Machine-learning estimates for materials that may not exist.

When non-crystalline Si-B-Al-Zr-O (cation ratio Si:B:Al:Zr = 58:21:14:7) is calculated with ML-r²SCAN+rVV10 (remark: a learned potential made the glass), the average distance between bonded atoms is 1.637 Å.

When Sc3V6AsP2O21 in R3m (at 300 K) is calculated with ML-r²SCAN+U, the heat-capacity-weighted anharmonic phonon linewidth as a percentage of frequency is 2.11.

We ran ML-r2SCAN on KAl(CO3)2 in #148 and found that its birefringence δ is 0.222.

We ran ML-r2SCAN on Ni4InBi in #123 and found that its largest principal plasma frequency is 4.80 eV.

When CaZr(PO4)2 in C2/m is calculated with ML-r²SCAN shifted to the HSE06 gap, the photon energy at which the direct absorption coefficient reaches 1 μm⁻¹ is 6.02 eV.

We ran ML-r2SCAN on CaNiGe in #129 and found that its absorption cross section per unit volume of a small sphere in water from 400 to 700 nm is 24.9 μm²/μm³.

We ran ML-PBEsol on Na3LaV2O8 in #38 and found that its average volume per atom is 14.1 Å³ per atom.

When Ga2Co4Pt3 in #164 is calculated with ML-r2SCAN, the magnetisation μ_0M is 0.726 T.